Machine-learning estimates, not calculations

## β-Ga2O3, nearest-neighbour pair of Fe occupying one Ga site and the Si_Ga substitutional defect
ML-estimated HSE06 results
energy gain upon Fe_Ga(+1) + Si_Ga(+1) → Fe_Ga–Si_Ga(+2): -0.23 eV